Formula & Space group & System & Method & Remark & Result \\
\hline
a-Ta–B–Zn–O (20.3 at.% Ta, 8.5 at.% B, 3.9 at.% Zn and 67.3 at.% O) & - & - & ML-r2SCAN+rVV10 & a learned potential made the glass & formation energy -2.79 eV/atom \\
Zn & P63/mmc & dilute La solute & ML-r2SCAN & - & heat of solution from its element 0.17 eV \\
RbNaTa2O6 & P4/mmm & (101) surface & ML-r2SCAN+rVV10 & - & ionization energy 5.81 eV \\
In2Po2S & Imm2 & (110) surface & ML-RPBE & - & adsorption energy of OH by RPBE 0.64 eV \\
AlGa$_2$Sb$_3$(310) slab & Cc, monoclinic & from the bulk band edges & ML-HSE06 & - & ionization energy 4.87 eV \\
Li$_5$Ni$_5$Pt$_2$O$_{12}$ & C2, monoclinic & - & ML-r2SCAN+U & - & bulk modulus 135 GPa \\
a-GeSbS (atomic ratio Ge:Sb:S = 62:6:32) & - & - & ML-r2SCAN+rVV10 & a learned potential made the glass & formation energy -0.01 eV/atom \\
a-SnGeSiS (atomic ratio Sn:Ge:Si:S = 24:28:37:11) & - & - & ML-r2SCAN with HSE06's shift & a learned potential made the glass; this method failed a lab check & estimated Tauc gap 0.51 eV \\
LaSi$_2$ & P4$_2$/mmc, tetragonal & - & ML-r2SCAN & - & phonon-limited resistivity at 300 K 23.3 μΩ cm \\
a-Si–B–Al–O–N (26.1 at.% Si, 7.8 at.% B, 3.4 at.% Al, 50.2 at.% O and 12.5 at.% N) & - & - & ML-r2SCAN with HSE06's shift & a learned potential made the glass; this method failed a lab check & estimated Tauc gap 5.88 eV \\
SnV2O6 & C2/m & (001) surface & ML-BEEF-vdW, on RPBE's structures & - & adsorption energy of HCOO by BEEF-vdW -0.77 eV \\
Lu$_2$GaGeO$_6$ & P2$_1$/c, monoclinic & V$_{Lu}$ & ML-HSE06 & further charges may be stable & transition level above valence band (+1/0) 0.59 eV \\